Surrogate-model predictions

P4/mmm CuAu(110) on P-4m2 AlInP2(112) [zincblende (110)] by ML-estimated r²SCAN+rVV10 (remark: this method failed a lab check: work of separation) -> work of separation 1.63 J/m²
rutile-type RuO$_2$(110) with an orthorhombic YGe$_3$(010) overlayer by ML-estimated r²SCAN+rVV10 -> work of separation 3.5 J/m²